Surrogate-model predictions

Within ML-predicted r²SCAN+rVV10, hexagonal Ti₂AlC(0001) deposited on hexagonal Sc₅Si₃(0001) is found to have a W_sep of 3.6 J/m2.
Within ML-predicted r²SCAN+rVV10, Co(0001) on top of WO₂(111) (remark: this method has passed no lab check, and failed one on pairs that react) is found to have a W_sep of 2.2 J/m2.
cubic ErMg(110) deposited on cubic Cr(111) was studied in ML-predicted r²SCAN+rVV10, where its W_sep equals 2.8 J/m2.
Within ML-predicted r²SCAN+rVV10, trigonal Ta₂C(10-10) deposited on cubic Pb(100) is found to have a W_sep of 2.5 J/m2.
Within ML-predicted r²SCAN+rVV10, Pbam Ru5Si3(110) on P42/mnm IrO2(100) is found to have a W_sep of 3.2 J/m2.
Within ML-predicted r²SCAN+rVV10, orthorhombic FeAl₃Si₂(110) deposited on hexagonal Tl(10-11) is found to have a W_sep of 1.1 J/m2.
Within ML-predicted r²SCAN+rVV10, hexagonal Zr(0001) deposited on orthorhombic PtSi(101) is found to have a W_sep of 4.1 J/m2.
Within ML-predicted r²SCAN+rVV10, Na(110) on top of 4H-type SiC(11−20) (remark: this method failed its lab check) is found to have a W_sep of 1.2 J/m2.
hexagonal Ti(10-10) deposited on tetragonal KAlF₄(001) was studied in ML-predicted r²SCAN+rVV10 (remark: this method failed a lab check: work of separation), where its W_sep equals 0.4 J/m2.
cubic La₂Hf₂O₇(110) deposited on rhombohedral BaSnF₆(10-10) was studied in ML-predicted r²SCAN+rVV10, where its W_sep equals 0.7 J/m2.
Within ML-predicted r²SCAN+rVV10, Fm-3m Rh2P(111) on P63/mmc Ta2GaC(0001) is found to have a W_sep of 4.5 J/m2.
Within ML-predicted r²SCAN+rVV10, orthorhombic SrNbO₃(010) deposited on orthorhombic CoAsS(100) (remark: this method failed a lab check: work of separation) is found to have a W_sep of 2.1 J/m2.
I4/mmm WSi2(110) on I4122 CdAs2(100) was studied in ML-predicted r²SCAN+rVV10 (remark: this method failed a lab check: work of separation), where its W_sep equals 1.7 J/m2.
Within ML-predicted r²SCAN+rVV10, tetragonal TaAs(101) deposited on hexagonal CdS(10-10) (remark: this method failed a lab check: work of separation) is found to have a W_sep of 1.2 J/m2.
Within ML-predicted r²SCAN+rVV10, C2/m CuAl(11-2) on P-4m2 CdZnTe2(100) [zincblende (110)] (remark: this method failed a lab check: work of separation) is found to have a W_sep of 1 J/m2.
Pnma CaTiO3(001) on F-43m InAs(110) was studied in ML-predicted r²SCAN+rVV10, where its W_sep equals 0.5 J/m2.
P4/mbm V3B2(100) on C2/c Li3TaO4(001) was studied in ML-predicted r²SCAN+rVV10 (remark: this method failed a lab check: work of separation), where its W_sep equals 2.3 J/m2.
Within ML-predicted r²SCAN+rVV10, Sn(100) on top of Zr-terminated Zr₂SnC(0001) (remark: this method has passed no lab check, and failed one on pairs that react) is found to have a W_sep of 3.2 J/m2.
Within ML-predicted r²SCAN+rVV10, cubic ThGe(100) deposited on hexagonal NiAs(10-10) is found to have a W_sep of 1.7 J/m2.
Within ML-predicted r²SCAN+rVV10, RuAl(110) on top of N-terminated Ti₃AlN(111) (remark: this method has passed no lab check, and failed one on pairs that react) is found to have a W_sep of 3.8 J/m2.
Within ML-predicted r²SCAN+rVV10, cubic TiIr₃(111) deposited on cubic Na₂S(111) (remark: this method failed a lab check: work of separation) is found to have a W_sep of 0.6 J/m2.
hexagonal NdGa₂(10-12) deposited on cubic PbTiO₃(110) was studied in ML-predicted r²SCAN+rVV10 (remark: this method failed a lab check: work of separation), where its W_sep equals 2.2 J/m2.
Within ML-predicted r²SCAN+rVV10, tetragonal LaOF(100) deposited on rhombohedral Sr₂NI(0001) is found to have a W_sep of 0.2 J/m2.
Ir(111) on top of MgTiO₃(0001) was studied in ML-predicted r²SCAN+rVV10 (remark: this method failed a lab check: a work of adhesion's change between two substrates), where its W_sep equals 1 J/m2.
P-62m TaN(11-20) on Fm-3m VN(100) was studied in ML-predicted r²SCAN+rVV10, where its W_sep equals 2.9 J/m2.
Within ML-predicted r²SCAN+rVV10, orthorhombic ZrSi₂(001) deposited on hexagonal SrIn₂P₂(0001) (remark: this method failed a lab check: work of separation) is found to have a W_sep of 1.6 J/m2.
tetragonal MnAl(001) deposited on cubic KBr(100) was studied in ML-predicted r²SCAN+rVV10 (remark: this method failed a lab check: work of separation), where its W_sep equals 0.4 J/m2.
Within ML-predicted r²SCAN+rVV10, rhombohedral NaYS₂(10-14) deposited on orthorhombic SiS₂(010) is found to have a W_sep of 0.3 J/m2.
monoclinic InNbO₄(010) deposited on orthorhombic CaPtO₃(110) was studied in ML-predicted r²SCAN+rVV10, where its W_sep equals 2 J/m2.
Within ML-predicted r²SCAN+rVV10, cubic GdSb(100) deposited on tetragonal Cu₂HgGeS₄(001) (remark: this method failed a lab check: work of separation) is found to have a W_sep of 1 J/m2.
orthorhombic Ru₅Si₃(110) deposited on rhombohedral IrF₃(01-12) was studied in ML-predicted r²SCAN+rVV10 (remark: this method failed a lab check: work of separation), where its W_sep equals 1.9 J/m2.
Ce(111) on top of 4H-type SiC(10−10) was studied in ML-predicted r²SCAN+rVV10 (remark: this method failed its lab check), where its W_sep equals 3.6 J/m2.